Crystal	Symmetry	Theory	Estimated band gap [eV]
In2Re2SiO12	P-1	ML-DFT-HSE06	4.63